Surrogate-model predictions

{"formula": "Ga(010)/YB6(111)", "xc": "ML-estimated r²SCAN+rVV10", "remark": "this method has passed no lab check, and failed one on pairs that react", "work of separation [J/m²]": 1.22}
{"formula": "Pbcn W2C(111) on top of P4132 Nb3Al2C(100)", "xc": "ML-estimated r²SCAN+rVV10", "work of separation [J/m²]": 5.21}
{"formula": "Fm-3m Co(100) on top of C2/m Nb2Se(001)", "xc": "ML-estimated r²SCAN+rVV10", "work of separation [J/m²]": 2.2}
{"formula": "Pnma Ni2Ge(101) on top of Cmcm YSi(010)", "xc": "ML-estimated r²SCAN+rVV10", "work of separation [J/m²]": 2.88}
{"formula": "Fd-3m LaRh2(110) on top of F-43m BN(110)", "xc": "ML-estimated r²SCAN+rVV10", "remark": "this method failed a lab check: work of separation", "work of separation [J/m²]": 1.84}
{"formula": "P-6m2 WC(10-11) on top of P63/m PrBr3(10-10)", "xc": "ML-estimated r²SCAN+rVV10", "remark": "this method failed a lab check: work of separation", "work of separation [J/m²]": 0.86}
{"formula": "Fdd2 Sr3P4(110) on Fm-3m LiF(100)", "xc": "ML-estimated r²SCAN+rVV10", "work of separation [J/m²]": 0.42}
{"formula": "Cmcm HfGe2(001) on top of P-421c Pd4S(100)", "xc": "ML-estimated r²SCAN+rVV10", "work of separation [J/m²]": 3.62}
{"formula": "P-3m1 TiTe2(0001) on Cmce BaB2Se6(001)", "xc": "ML-estimated r²SCAN+rVV10", "remark": "this method failed a lab check: work of separation", "work of separation [J/m²]": 0.25}
{"formula": "P63/mmc Hf(10-10) on top of I-42d CuBSe2(110)", "xc": "ML-estimated r²SCAN+rVV10", "remark": "this method failed a lab check: work of separation", "work of separation [J/m²]": 2.39}
{"formula": "Pnnm FeSe2(101) on top of F-43m AlAs(110)", "xc": "ML-estimated r²SCAN+rVV10", "work of separation [J/m²]": 0.84}
{"formula": "I41/amd YSi2(103) on top of Fm-3m ZrN(100)", "xc": "ML-estimated r²SCAN+rVV10", "work of separation [J/m²]": 1.8}
{"formula": "Pm-3m ZrRh3(100) on top of Cmc21 K2Se3(110)", "xc": "ML-estimated r²SCAN+rVV10", "remark": "this method failed a lab check: work of separation", "work of separation [J/m²]": 2.23}
{"formula": "Immm V3B4(110) on top of P42/mnm CrO2(110)", "xc": "ML-estimated r²SCAN+rVV10", "work of separation [J/m²]": 3.26}
{"formula": "Rh(001)/NiSi2(111)", "xc": "ML-estimated r²SCAN+rVV10", "remark": "this method has passed no lab check, and failed one on pairs that react", "work of separation [J/m²]": 4.68}
{"formula": "I4/m Ti4O5(101) on I4/m Nb5Se4(100)", "xc": "ML-estimated r²SCAN+rVV10", "work of separation [J/m²]": 1.47}
{"formula": "Pbca HfO2(010) on top of P4/nmm BiOF(001)", "xc": "ML-estimated r²SCAN+rVV10", "work of separation [J/m²]": 1.99}
{"formula": "Pnma PdSi(101) on I222 Ag2BaSnS4(100)", "xc": "ML-estimated r²SCAN+rVV10", "remark": "this method failed a lab check: work of separation", "work of separation [J/m²]": 1.16}
{"formula": "I4/m Nb5Se4(100) on top of I41/amd Sn(110)", "xc": "ML-estimated r²SCAN+rVV10", "work of separation [J/m²]": 0.8}
{"formula": "Pm-3m NdZn(111) on top of F-43m AlSb(111)B", "xc": "ML-estimated r²SCAN+rVV10", "remark": "this method failed a lab check: work of separation", "work of separation [J/m²]": 2.1}
{"formula": "Pnma TiB(101) on top of I4/mmm Mn3Ga(001)", "xc": "ML-estimated r²SCAN+rVV10", "work of separation [J/m²]": 4.28}
{"formula": "Fm-3m Pt(110) on top of R32 Ni3Se2(01-12)", "xc": "ML-estimated r²SCAN+rVV10", "work of separation [J/m²]": 2.49}
{"formula": "P4/mmm TiAlN2(001) [rock salt (100)] on top of Pnma NiSi(111)", "xc": "ML-estimated r²SCAN+rVV10", "work of separation [J/m²]": 3.03}
{"formula": "P63/mcm Nb5N6(0001) on top of Fm-3m VH2(111)", "xc": "ML-estimated r²SCAN+rVV10", "work of separation [J/m²]": 2.19}